{"formula": "LaScGe", "sg": "I4/mmm", "case": "La and Sc on each other's sites, charge: 0", "xc": "ML-DFT (r2SCAN)", "formation energy of a pair of neighbouring anti-site defects [eV]": 1.64}
{"formula": "Ba3Mg2Cu2P4", "sg": "P-3m1, #164", "xc": "ML-r2SCANh", "static ε_r": 16.5}
{"formula": "As7H22C12N7O8", "sg": "I-42m, #121", "xc": "ML-r2SCAN+rVV10", "rigidity modulus [GPa]": 8.8}
{"formula": "AgBe2BTe4", "sg": "I-42m, #121", "case": "(213) surface plane", "xc": "ML-DFT (r2SCAN)", "ionisation energy [eV]": 5.25}
{"formula": "TeO2-HfO2-ZnO glass (19 mol% HfO2 and 10 mol% ZnO, balance TeO2)", "xc": "ML-r2SCAN+rVV10", "remark": "a learned potential made the glass", "density (d) [g/cm3]": 6.05}
{"formula": "K2Cr3Zr4Si3O24", "sg": "C2", "xc": "ML-DFT (r2SCAN)", "remark": "without LO-TO splitting", "highest phonon wavenumber at q = 0 (without LO–TO splitting) [1/cm]": 1113}
{"formula": "1L-GeS supported on Os(0001)", "xc": "ML-r2SCAN+rVV10", "unrelaxed W_sep [J/m²]": 2.40}
{"formula": "LaRu2B2", "sg": "Fddd, #70", "case": "(101) surface plane", "xc": "ML-DFT (r2SCAN)", "E_vac − E_F [eV]": 3.40}
{"formula": "KH2PO4", "sg": "P21/c", "xc": "ML-r2SCAN+U", "rigidity modulus [GPa]": 13.6}
{"formula": "Zn8(NH2)3(OH)2Br11", "sg": "P1, #1", "case": "(-211) surface plane", "xc": "ML-DFT (r2SCAN)", "surface energy [J/m²]": 0.16}
{"formula": "Sr2RhPtGa", "sg": "P4/nmm, #129", "xc": "ML-DFT (r2SCAN)", "formation enthalpy [eV/atom]": -0.74}
{"formula": "Zr8Zn", "sg": "R-3m", "xc": "ML-DFT (r2SCAN)", "B_0 [GPa]": 92}
{"formula": "In0.0625Al0.25Ga0.6875As/In0.25Al0.75P heterojunction grown on GaAs0.5P0.5(001)", "xc": "ML-HSE06 with spin–orbit coupling", "remark": "this method failed a lab check", "valence band offset ΔE_v (positive if lower in In0.25Al0.75P) [eV]": 0.91}
{"formula": "Tl2K2OsO4", "sg": "C2/m, #12", "xc": "ML-DFT (r2SCAN)", "formation enthalpy [eV/atom]": -1.25}
{"formula": "CdSe", "sg": "P6_3mc, #186", "xc": "ML-DFT (r2SCAN)", "remark": "without LO-TO splitting", "highest phonon wavenumber at q = 0 (without LO–TO splitting) [1/cm]": 186}
{"formula": "Pm-3m HoRh(100) on F-43m ZnSe(110)", "xc": "ML-r2SCAN+rVV10", "remark": "this method failed a lab check", "work of separation [J/m²]": 2.14}
{"formula": "ZrO2 with a crystalline Mo3NbC4 metal gate, with 4.5 O/nm² at the interface", "xc": "ML-DFT (r2SCAN)", "remark": "a learned potential made the glass; this method failed a lab check", "WF_eff [eV]": 4.14}
{"formula": "Ir(001) on LiF(110) (rock salt structure)", "xc": "ML-r2SCAN+rVV10 with HSE06 band edges", "n-type Schottky barrier height [eV]": 6.36}
{"formula": "BaPbO2", "sg": "P2_1/c, #14", "xc": "ML-DFT (r2SCAN)", "effective mass of a hole (m*_h) [m₀]": 1.17}
{"formula": "hexagonal LaCu2(10-11) on tetragonal Y2BiO2(101)", "xc": "ML-r2SCAN+rVV10", "remark": "this method failed a lab check", "work of separation [J/m²]": 1.63}
{"formula": "SrMnO(PO4)", "sg": "Cc, #9", "xc": "ML-r2SCAN+U and HSE06", "high-frequency dielectric constant ε_∞": 3.43}
{"formula": "Li3Lu2V6Se2O24", "sg": "P-1, #2", "case": "(100) surface plane, from the bulk band edges", "xc": "ML-r2SCAN+U", "ionisation energy [eV]": 7.01}
{"formula": "SrMgSi", "sg": "Pnma", "case": "(001) surface", "xc": "ML-DFT-PBEsol", "E_vac − E_F [eV]": 2.20}
{"formula": "KCuI2", "sg": "Cmcm, #63", "xc": "ML-GW (G₀W₀@r2SCAN)", "estimated band gap [eV]": 3.37}
{"formula": "Si4GeBiSbS9", "sg": "P3m1", "case": "S on Bi's site, in the growth that favours it most", "xc": "ML-r2SCAN+rVV10 with HSE06 band edges", "remark": "further charges may be stable", "formation energy (E_F = E_g/2) [eV]": 1.37}
{"formula": "LiRh5In4", "sg": "C2/m, #12", "xc": "ML-DFT (r2SCAN)", "intraband plasma frequency [eV]": 4.43}
{"formula": "orthorhombic CaZrO3(100) with a hexagonal Zr5Ge3(10-10) overlayer", "xc": "ML-r2SCAN+rVV10 with HSE06 band edges", "remark": "this method failed a lab check", "n-type Schottky barrier height [eV]": 0.92}
{"formula": "Si0.6875Ge0.3125/Si0.71875Ge0.28125 on Si0.75Ge0.25(001)", "xc": "ML-HSE06 with spin–orbit coupling", "remark": "this method failed a lab check", "valence band offset ΔE_v (positive if lower in Si0.71875Ge0.28125) [eV]": 0.03}
{"formula": "GdZnIn", "sg": "P6_3mc, #186", "case": "neutral Zn vacancy defect, Zn-rich growth conditions", "xc": "ML-DFT (r2SCAN)", "formation energy E_f [eV]": 1.52}
{"formula": "LiBiO3", "sg": "R3c, #161", "xc": "ML-DFT (r2SCAN)", "estimated band gap [eV]": 0.97}
{"formula": "InP(100) covered by La3Sn7", "xc": "ML-DFT (r2SCAN)", "interfacial energy per unit area (γ_int) [J/m²]": -0.11}
{"formula": "Sr12Ga7Ge3N9O15", "sg": "P-1", "xc": "ML-DFT (r2SCAN)", "effective mass of a hole (m*_h) [m₀]": 3.7}